Calculated results with some random noise added

approximate HSE06 predicts that interstitial C beside a Ge_Si substitution in diamond cubic Si (space group Fd-3m) has a binding energy (positive if they attract) (Ge_Si(0) + C_i(-1) → Ge_Si–C_i(-1)) of 0.09 eV.
approximate HSE06 predicts that an Al atom occupying a Si site paired with B on the Si site in hafnon, HfSiO4 (remark: Al_Si–B_Si can rearrange into a lower defect) has a binding energy (positive if they attract) (Al_Si(-1) + B_Si(0) → Al_Si–B_Si(-1)) of 0.08 eV.
approximate HSE06 predicts that yttrium replacing a hafnium atom paired with interstitial copper in monoclinic HfO2 has a charge-conserving binding energy for Y_Hf(-1) + Cu_i(+3) → Y_Hf–Cu_i(+2) of 0.93 eV.
approximate HSE06 gives the La_Zr substitutional defect adjacent to Ga substituting for Hf in HfZrO4 (space group Pc) (an ordered alloy) (remark: the host may rearrange around Ga_Hf–La_Zr(0)) a binding energy (positive if they attract) (Ga_Hf(0) + La_Zr(0) → Ga_Hf–La_Zr(0)) of 1.25 eV.